Estimated by a model fitted to DFT

ML-predicted r2SCAN+rVV10 run on tetragonal AlGaAs2(100) [zincblende (110)] deposited on cation-ordered rock-salt Li3NbO4(110) finished: ideal work of separation = 0.83 J/m^2
ML-predicted r2SCAN+rVV10 run on hexagonal HfB2(10-11) deposited on tetragonal CoPt(100) finished: ideal work of separation = 4.21 J/m^2
ML-predicted r2SCAN+rVV10 run on spinel Co3O4(110) deposited on tetragonal InGaP2(100) [zincblende (110)] finished: ideal work of separation = 1.68 J/m^2
ML-predicted r2SCAN+rVV10 run on β′-NbRu(111) deposited on hexagonal Nd(0001) finished: ideal work of separation = 3.63 J/m^2
ML-predicted r2SCAN+rVV10 run on hexagonal Be(10-11) deposited on hexagonal Ru(10-10) finished: ideal work of separation = 5.1 J/m^2
ML-predicted r2SCAN+rVV10 run on P-6m2 WN(0001) on P3221 SiO2(10-11) (remark: this method failed a lab check: work of separation) finished: ideal work of separation = 3.06 J/m^2
ML-predicted r2SCAN+rVV10 run on C15 MgCu2(100) deposited on cubic VH2(111) finished: ideal work of separation = 2.08 J/m^2
ML-predicted r2SCAN+rVV10 run on cubic Ir(100) deposited on rhombohedral Sb(0001) finished: ideal work of separation = 2.39 J/m^2
ML-predicted r2SCAN+rVV10 run on cubic TaN(100) deposited on half-Heusler YPtSb(100) (remark: this method failed a lab check: work of separation) finished: ideal work of separation = 1.34 J/m^2
ML-predicted r2SCAN+rVV10 run on R32 Ni3Se2(10-11) on P4/mbm Mo3B2(201) finished: ideal work of separation = 2.38 J/m^2
ML-predicted r2SCAN+rVV10 run on tetragonal Ba2CaWO6(110) deposited on cubic BaZrO3(100) finished: ideal work of separation = 2.7 J/m^2
ML-predicted r2SCAN+rVV10 run on Bi(0001) on NaF(001) (rock salt structure) (remark: this method failed a lab check: a work of adhesion's change between two substrates) finished: ideal work of separation = 0.18 J/m^2